Approximate values: calculated results with some random noise added.

For the interface of GaAs on Ge(001), we find the approximate HSE06 hybrid DFT conduction band offset (GaAs less Ge) to be about -0.31 eV.
Method: approximate HSE06 hybrid DFT; property: conduction band offset (Si0.5Ge0.5 less Si); structure: the interface of Si0.5Ge0.5 on Si(001) (remark: the alloy is an ordered stand-in); value: about 0.07 eV.
Applied to the interface of In0.5Al0.5P on In0.5Ga0.5P(001), approximate HSE06 hybrid DFT gives the conduction band offset (In0.5Al0.5P less In0.5Ga0.5P) as 0.33 eV.
Our approximate r2SCAN meta-GGA estimate of the conduction band offset (Si less Si0.75Ge0.25) for the interface of Si on Si0.75Ge0.25(001) (remark: the alloy is an ordered stand-in) is 0.06 eV.
For the interface of AlAs on GaAs(001), we find the approximate HSE06 hybrid DFT conduction band offset (AlAs less GaAs) to be 0.11 eV.
According to approximate r2SCAN meta-GGA, the conduction band offset (Al0.25Ga0.75As less GaAs) for the interface of Al0.25Ga0.75As on GaAs(001) equals about 0.26 eV.
Using approximate HSE06 hybrid DFT, we find that the conduction band offset (InAs less GaSb) for the interface of InAs on GaSb(001) is about -0.74 eV.
If you need the conduction band offset (Ge less Si) for the interface of Ge on Si(001), approximate r2SCAN meta-GGA gives 0.43 eV.
For the GaAs/Ge(001) heterointerface, the conduction band offset (GaAs less Ge) expected from approximate r2SCAN meta-GGA is about -0.18 eV.
The predicted conduction band offset (Si0.5Ge0.5 less Ge) for the Si₀.₅Ge₀.₅/Ge(001) heterointerface (remark: the alloy is an ordered stand-in), using approximate r2SCAN meta-GGA, is about -0.04 eV.
For the conduction band offset (Si0.75Ge0.25 less Si) for the interface of Si0.75Ge0.25 on Si(001) (remark: the alloy is an ordered stand-in), the approximate HSE06 hybrid DFT value is about -0.03 eV.
For the conduction band offset (In0.5Al0.5As less In0.5Ga0.5As) of the In₀.₅Al₀.₅As/In₀.₅Ga₀.₅As(001) heterojunction, approximate r2SCAN meta-GGA yields 0.48 eV.
